| Crystal | Symmetry | Functional | Remark | Highest zone-center phonon frequency [cm-1] |
|---|---|---|---|---|
| Tl2In4GeSe8 | P21 | ML-r²SCAN+rVV10 | without LO-TO splitting | 266 |
| orthorhombic Y3VO7 | C222_1 | ML-DFT (r2SCAN) | without LO-TO splitting | 827 |